Crystal & Symmetry & Theory & no(589 nm) \\
\hline
KAlPaCl₆ & P3̄1c & ML-r²SCAN+rVV10 shifted to the HSE06 gap & 1.7 \\